Calculated results with some random noise added

formula & symmetry & system & method & remark & result \\
\hline
monoclinic HfO$_2$ & P2$_1$/c, #14 & complex of the F interstitial and Y incorporated on the Hf sublattice & approximate HSE06 & Y_Hf–F_i can rearrange into a lower defect; F_i can rearrange into a lower defect & pair binding energy for Y$_{Hf}^{-}$ + F$_{i}^{-}$ -> (Y$_{Hf}$-F$_{i}$)$^{2-}$ (isolated defects minus complex) 0.45 eV \\
wurtzite AlN & - & complex of C incorporated on the N sublattice and Be incorporated on the Al sublattice & approximate HSE06 & - & pair binding energy for Be$_{Al}^{-}$ + C$_{N}^{0}$ -> (Be$_{Al}$-C$_{N}$)$^{-}$ (isolated defects minus complex) 0.56 eV \\
zinc-blende Si$_{0.5}$Ge$_{0.5}$ & - & complex of P incorporated on the Ge sublattice and C incorporated on the Si sublattice, ordered alloy phase & approximate HSE06 & C_Si–P_Ge(+1) can rearrange into a lower defect; C_Si(0) can rearrange into a lower defect & pair binding energy for C$_{Si}^{0}$ + P$_{Ge}^{+}$ -> (C$_{Si}$-P$_{Ge}$)$^{+}$ (isolated defects minus complex) -0.37 eV \\
monoclinic Ga$_2$O$_3$ & - & complex of Hf incorporated on the Ga sublattice and C incorporated on the O sublattice & approximate HSE06 & - & pair binding energy for C$_{O}^{2-}$ + Hf$_{Ga}^{+}$ -> (C$_{O}$-Hf$_{Ga}$)$^{-}$ (isolated defects minus complex) 0.78 eV \\
theta-Al$_2$O$_3$ & - & complex of the H interstitial and N incorporated on the O sublattice & approximate HSE06 & - & pair binding energy for N$_{O}^{+}$ + H$_{i}^{+}$ -> (N$_{O}$-H$_{i}$)$^{2+}$ (isolated defects minus complex) 0.27 eV \\
wurtzite GaN & - & complex of As incorporated on the N sublattice and As incorporated on the N sublattice & approximate HSE06 & - & pair binding energy for Fermi level at the conduction band minimum (isolated defects minus complex) -0.04 eV \\
2H-MoS$_2$ & - & complex of F incorporated on the S sublattice and Cl incorporated on the S sublattice & approximate HSE06 & - & pair binding energy for neutral defects (isolated defects minus complex) 0.05 eV \\
CuAu-I ordered In$_{0.5}$Ga$_{0.5}$As & - & complex of Si incorporated on the Ga sublattice and Be incorporated on the Ga sublattice, ordered alloy phase & approximate HSE06 & Be_Ga–Si_Ga(0) can rearrange into a lower defect & pair binding energy for Fermi level in the middle of the gap (isolated defects minus complex) 0.04 eV \\
hexagonal La2O3 & P-3m1 & Al on La's site next to N on O's site & approximate HSE06 & the host may rearrange around Al_La–N_O(+7); Al_La–N_O(+7) may not be converged; the host may rearrange around N_O(+7); N_O(+7) may not be converged & pair binding energy for Fermi level at the host's own trapped hole's level (isolated defects minus complex) 1.45 eV \\
c-Si & - & complex of a substitutional Pt atom and a substitutional As atom & approximate HSE06 & - & pair binding energy for As$_{Si}^{+}$ + Pt$_{Si}^{0}$ -> (As$_{Si}$-Pt$_{Si}$)$^{+}$ (isolated defects minus complex) 0.36 eV \\
zircon-type HfSiO$_4$ & - & complex of a Hf vacancy defect and P incorporated on the Si sublattice & approximate HSE06 & P_Si–v_Hf can rearrange into a lower defect & pair binding energy for P$_{Si}^{+}$ + v$_{Hf}^{2-}$ -> (P$_{Si}$-v$_{Hf}$)$^{-}$ (isolated defects minus complex) 1.42 eV \\
wurtzite ZnO & P6$_3$mc, #186 & complex of N incorporated on the O sublattice and Mg incorporated on the Zn sublattice & approximate HSE06 & - & pair binding energy for Mg$_{Zn}^{0}$ + N$_{O}^{0}$ -> (Mg$_{Zn}$-N$_{O}$)$^{0}$ (isolated defects minus complex) 0.12 eV \\
4H-SiC & - & complex of P incorporated on the C sublattice and Cl incorporated on the C sublattice & approximate HSE06 & - & pair binding energy for Cl$_{C}^{-}$ + P$_{C}^{+}$ + e⁻ -> (Cl$_{C}$-P$_{C}$)$^{-}$ (isolated defects minus complex) -0.04 eV \\
antiferrodistortive SrTiO$_3$ & - & complex of an O vacancy defect and an O vacancy defect & approximate HSE06 & sensitive to the host's soft mode; the perfect host can distort, which the reference lacks; v_O–v_O(+4) may not be converged & pair binding energy for Fermi level at the host's own trapped hole's level (isolated defects minus complex) -0.09 eV \\
rutile TiO2 & P42/mnm & Al on Ti's site next to interstitial H & approximate HSE06 & sensitive to the host's soft mode & pair binding energy for neutral defects (isolated defects minus complex) 2.98 eV \\
2H-WSe$_2$ & P6$_3$/mmc, #194 & complex of a Se vacancy defect and P incorporated on the Se sublattice & approximate HSE06 & - & pair binding energy for neutral defects (isolated defects minus complex) -0.13 eV \\
ordered Hf$_{0.5}$Zr$_{0.5}$O$_2$ & Pc, #7 & complex of a Zr vacancy defect and an O vacancy defect, ordered alloy phase & approximate HSE06 & v_Zr can rearrange into a lower defect & pair binding energy for v$_{O}^{2+}$ + v$_{Zr}^{4-}$ -> (v$_{O}$-v$_{Zr}$)$^{2-}$ (isolated defects minus complex) 3.05 eV \\
cubic GaP & - & complex of S incorporated on the P sublattice and Mg incorporated on the Ga sublattice & approximate HSE06 & - & pair binding energy for neutral defects (isolated defects minus complex) 2.92 eV \\
alpha-quartz SiO$_2$ & - & complex of Ge incorporated on the Si sublattice and B incorporated on the Si sublattice & approximate HSE06 & - & pair binding energy for B$_{Si}^{+}$ + Ge$_{Si}^{0}$ -> (B$_{Si}$-Ge$_{Si}$)$^{+}$ (isolated defects minus complex) -0.37 eV \\
cubic Y$_2$O$_3$ & Ia$\bar{3}$, #206 & complex of Zr incorporated on the Y sublattice and Ca incorporated on the Y sublattice & approximate HSE06 & - & pair binding energy for Ca$_{Y}^{-}$ + Zr$_{Y}^{+}$ -> (Ca$_{Y}$-Zr$_{Y}$)$^{0}$ (isolated defects minus complex) 0.29 eV \\
zinc-blende BN & - & complex of Si incorporated on the B sublattice and Si incorporated on the B sublattice & approximate HSE06 & - & pair binding energy for Si$_{B}^{+}$ + Si$_{B}^{+}$ -> (Si$_{B}$-Si$_{B}$)$^{2+}$ (isolated defects minus complex) -1.11 eV \\
m-ZrO$_2$ & - & complex of N incorporated on the O sublattice and Hf incorporated on the Zr sublattice & approximate HSE06 & - & pair binding energy for Fermi level at the conduction band minimum (isolated defects minus complex) -0.16 eV \\
rutile GeO$_2$ & - & complex of F incorporated on the O sublattice and As incorporated on the Ge sublattice & approximate HSE06 & - & pair binding energy for As$_{Ge}^{+}$ + F$_{O}^{+}$ -> (As$_{Ge}$-F$_{O}$)$^{2+}$ (isolated defects minus complex) -0.82 eV \\
diamond-cubic Ge & Fd$\bar{3}$m, #227 & complex of a substitutional Sb atom and a substitutional As atom & approximate HSE06 & - & pair binding energy for neutral defects (isolated defects minus complex) 0.08 eV \\